Ba3YInSe6 in R-3c, no. 167 by ML-r²SCAN+rVV10 → maximum phonon gap 0 cm⁻¹